Sr2PtCuN (P4/mmm) by ML-PBEsol with spin–orbit coupling → resistivity ρ at 300 K 22.8 μΩ-cm
amorphous Ge8Ag67Te25 by ML-r²SCAN with HSE06's shift (remark: a learned potential made the glass; this method failed a lab check) → predicted optical band gap (Tauc) 1.19 eV
monolayer MoSSe (Se side down) on VS2 by ML-r²SCAN+rVV10 → unrelaxed work of separation W_sep 0.35 J m⁻²
FePbO3 (No. 11) by ML-r²SCAN+U → CBM effective mass 0.93 m₀
CaIrGe (No. 129) by ML-r2SCAN meta-GGA → shear modulus μ 53 GPa
CuTcO4 (No. 2) by ML-r2SCAN meta-GGA → CBM effective mass 3.5 m₀
Rh3P (No. 194) by ML-r2SCAN meta-GGA → K_0 256 GPa
Im-3m V(110) on Cm B4C(010) by ML-r²SCAN+rVV10 with HSE06 band edges (remark: this method failed a lab check) → electron Schottky barrier 2.21 eV
Rh(001) on top of BaO(110) by ML-r²SCAN+rVV10 with HSE06 band edges → electron Schottky barrier 1.01 eV
Zr3Si on amorphous HfO2 by ML-r2SCAN meta-GGA (remark: a learned potential made the glass) → unrelaxed work of separation 3.29 J m⁻²
AgGaV2O7 (P-1) by ML-r²SCAN+U → shear modulus μ 35.7 GPa
CuSiAsS (No. 160) by ML-HSE06 with spin-orbit coupling where it matters, over all directions → CBM effective mass 0.32 m₀
Ba2Zn(OH)6 (P21/c) by ML-r²SCAN+U and HSE06 → static relative permittivity 13.8
In0.5625Al0.4375As0.9375P0.0625/Al0.25Ga0.75As0.5Sb0.5 heterojunction (substrate: InAs0.875P0.125(001)) by ML-HSE06 with spin–orbit coupling (remark: this method failed a lab check) → conduction band step from the first layer to the second layer 0.16 eV
ZrGe on an O-terminated diamond(110) substrate by ML-r²SCAN with HSE06 band edges (remark: this method failed a lab check) → electron Schottky barrier 3.35 eV
In(103) slab (No. 141) by ML-r2SCAN meta-GGA → WF 3.96 eV
RbAg2Ga2(BO3)3 (No. 13) by ML-HSE06 hybrid DFT → high-frequency dielectric constant ε_∞ 2.86
indium in nickel at 400 K by ML-r2SCAN meta-GGA → ΔG_seg at grain boundaries -0.74 eV
TiIr3 on an AlGaN2(000-1) substrate by ML-r2SCAN meta-GGA → interface energy E_int 1.73 J m⁻²
amorphous HfO2–Zn3W interface by ML-r2SCAN meta-GGA (remark: a learned potential made the glass) → unrelaxed work of separation 1.08 J m⁻²
Ga0.125Al0.875P/CdS heterojunction (substrate: In0.375Al0.625As(001)) by ML-HSE06 with spin–orbit coupling (remark: this method failed a lab check) → conduction band step from the first layer to the second layer -0.39 eV
Ca3In5 (Cmcm), neutral Ca vacancy, Ca-rich by ML-r2SCAN meta-GGA → E_f 2.10 eV
Th3N4(0001) slab (No. 176), from the bulk band edges by ML-r2SCAN meta-GGA → ionization potential (IP) 4.02 eV
ZnV3(SO4)6 (No. 115) by ML-r²SCAN+U → E_f -1.77 eV atom⁻¹
GaSb0.5As0.5/Ga0.9375In0.0625Sb heterojunction (substrate: InP(001)) by ML-HSE06 with spin–orbit coupling (remark: this method failed a lab check) → conduction band step from the first layer to the second layer 0.33 eV
amorphous Zr15Se85 by ML-r²SCAN+rVV10 (remark: a learned potential made the glass) → formation energy -0.35 eV atom⁻¹
amorphous W51B22P27 by ML-r2SCAN meta-GGA (remark: a learned potential made the glass) → formation energy 0.02 eV atom⁻¹
Sn(101)/PrOBr(001) by ML-r²SCAN+rVV10 (remark: this method failed a lab check) → W_sep 0.26 J m⁻²
amorphous SiO2–HfO2 dielectric stack incorporating a layer of Pm–Dy–O with cation fractions of 75% Pm and 25% Dy by ML-r2SCAN meta-GGA (remark: a learned potential made the glass; this method failed a lab check; the HfO2 is largely crystalline) → ΔV_th -0.515 V
KPd3Te4 (Fmm2) by ML-r2SCAN meta-GGA → resistivity ρ at 300 K 111 μΩ-cm
Cu2ZnGeS4 (No. 121) by ML-HSE06 hybrid DFT → static relative permittivity 9.1
I41/amd HfSiO4(100) on Im-3 IrAs3(110) by ML-r²SCAN+rVV10 with HSE06 band edges → valence band step from the substrate to the film -4.73 eV